Machine-learning estimates, not calculations

With ML-estimated HSE06, we obtain for the nearest-neighbour configuration of Br substituting for O and substitutional C on the O site in α-Al2O3 a binding energy (positive if they attract) (Fermi level at the conduction band's bottom) of 0.67 eV.